Surrogate-model predictions

Within ML-estimated r²SCAN+rVV10, P6/mmm LaZn5(10-10) with a Fm-3m Ag(100) overlayer is found to have a work of separation (WoS) of 2.08 J/m^2.
Within ML-estimated r²SCAN+rVV10, P6_3/mmc Mo2GaC(10-10) with a Pm-3m PrHg(110) overlayer is found to have a work of separation (WoS) of 1.92 J/m^2.
Within ML-estimated r²SCAN+rVV10, P4_2/mmc PtS(101) with a P-3m1 Ti2O(01-11) overlayer (remark: this method failed a lab check: work of separation) is found to have a work of separation (WoS) of 3.07 J/m^2.
P63/mmc Ti3SiC2(0001) on Pnma BaCO3(001) was studied in ML-estimated r²SCAN+rVV10 (remark: this method failed a lab check: work of separation), where its work of separation (WoS) equals 0.96 J/m^2.
C2/m TaTe2(20-1) with a P6_3/mmc Os(10-11) overlayer was studied in ML-estimated r²SCAN+rVV10, where its work of separation (WoS) equals 1.79 J/m^2.
Pm-3m PrCd(100) with a P4/nmm HfSiS(001) overlayer was studied in ML-estimated r²SCAN+rVV10, where its work of separation (WoS) equals 1.54 J/m^2.
Within ML-estimated r²SCAN+rVV10, P4/nmm ZrSiS(001) with an I4/mcm Mo5Si3(100) overlayer is found to have a work of separation (WoS) of 2.11 J/m^2.
Within ML-estimated r²SCAN+rVV10, I41/amd LuPO4(110) on Pnma BaCu2S2(001) is found to have a work of separation (WoS) of 0.55 J/m^2.
Fd-3m YRh2(110) on I4/m Hf5Te4(110) was studied in ML-estimated r²SCAN+rVV10, where its work of separation (WoS) equals 2.33 J/m^2.
Fm-3m Rh(111) with a R-3m LiPb(11-20) overlayer was studied in ML-estimated r²SCAN+rVV10, where its work of separation (WoS) equals 2.59 J/m^2.
P-62m TaN(10-11) with a Pm-3m MgPd(110) overlayer was studied in ML-estimated r²SCAN+rVV10, where its work of separation (WoS) equals 2.36 J/m^2.
Within ML-estimated r²SCAN+rVV10, Pnma Pt3Ge2(100) with a Pnnm Zr2Se(110) overlayer is found to have a work of separation (WoS) of 3.92 J/m^2.
Within ML-estimated r²SCAN+rVV10, P63/mmc Lu(0001) on F-43m SiC(111)B (remark: this method failed a lab check: work of separation) is found to have a work of separation (WoS) of 4.36 J/m^2.
P42/mnm ZnF2(100) on P21/c LaTaO4(001) was studied in ML-estimated r²SCAN+rVV10, where its work of separation (WoS) equals 1.38 J/m^2.
Within ML-estimated r²SCAN+rVV10, P63/mmc TiSe(10-10) on Pnma Pd3B(010) is found to have a work of separation (WoS) of 1.93 J/m^2.
Fd-3m MgAl2O4(110) with a Pnma LaCrO3(100) overlayer was studied in ML-estimated r²SCAN+rVV10, where its work of separation (WoS) equals 2.94 J/m^2.
Within ML-estimated r²SCAN+rVV10, P4_2/nmc HfO2(100) with a Pm-3m AuZn(110) overlayer (remark: this method failed a lab check: work of separation) is found to have a work of separation (WoS) of 1.16 J/m^2.
P213 PdGa(111) on P4/mmm CuAu(110) was studied in ML-estimated r²SCAN+rVV10, where its work of separation (WoS) equals 2.7 J/m^2.
Within ML-estimated r²SCAN+rVV10, I-42m Cu2CdGeTe4(001) with a Fm-3m NdSe(100) overlayer (remark: this method failed a lab check: work of separation) is found to have a work of separation (WoS) of 1.1 J/m^2.
Cmcm Ca3VN3(100) with a Fd-3m Gd2Sn2O7(110) overlayer was studied in ML-estimated r²SCAN+rVV10, where its work of separation (WoS) equals 1.51 J/m^2.
Within ML-estimated r²SCAN+rVV10, P-4m2 InGaSb2(112) [zincblende (110)] with an I4/mmm La2BiO2(103) overlayer (remark: this method failed a lab check: work of separation) is found to have a work of separation (WoS) of 0.73 J/m^2.
I4_1/amd ScPO4(100) with a P-3m1 SnSe2(0001) overlayer was studied in ML-estimated r²SCAN+rVV10, where its work of separation (WoS) equals 0.24 J/m^2.
Within ML-estimated r²SCAN+rVV10, the LaGaO3(010) (orthorhombic perovskite type)–Pb(111) interface (remark: this method failed a lab check: a work of adhesion's change between two substrates) is found to have an interfacial cleavage energy of 1.25 J/m^2.
Ga(010) on ReO3(110) (rhenium trioxide structure) was studied in ML-estimated r²SCAN+rVV10 (remark: this method has passed no lab check, and failed one on pairs that react), where its interfacial cleavage energy equals 0.97 J/m^2.
the LaOBr(001) (matlockite type)–Os(0001) interface was studied in ML-estimated r²SCAN+rVV10 (remark: this method failed a lab check: a work of adhesion's change between two substrates), where its interfacial cleavage energy equals 0.58 J/m^2.
P6/mmm YCo5(11-21) on P-3m1 Ta2C(0001) was studied in ML-estimated r²SCAN+rVV10, where its work of separation (WoS) equals 4.77 J/m^2.
Within ML-estimated r²SCAN+rVV10, I4/mmm Pt2Si(112) with a Cmcm Hf3AlN(001) overlayer is found to have a work of separation (WoS) of 3.66 J/m^2.
R-3m Sb(0001) on R-3m Bi(0001) was studied in ML-estimated r²SCAN+rVV10, where its work of separation (WoS) equals 0.54 J/m^2.
Within ML-estimated r²SCAN+rVV10, Pnma SrZrO3(001) with a Fm-3m Th(110) overlayer (remark: this method failed a lab check: work of separation) is found to have a work of separation (WoS) of 1.61 J/m^2.
Within ML-estimated r²SCAN+rVV10, P6/mmm NbB2(0001) with a R-3m B13C2(01-15) overlayer is found to have a work of separation (WoS) of 4.74 J/m^2.
Pm-3m TlBr(110) with a Pm-3m YB6(110) overlayer was studied in ML-estimated r²SCAN+rVV10 (remark: this method failed a lab check: work of separation), where its work of separation (WoS) equals 1.14 J/m^2.
Within ML-estimated r²SCAN+rVV10, Pm-3m PaIr3(100) with a P6/mmm YCu5(10-10) overlayer is found to have a work of separation (WoS) of 4.35 J/m^2.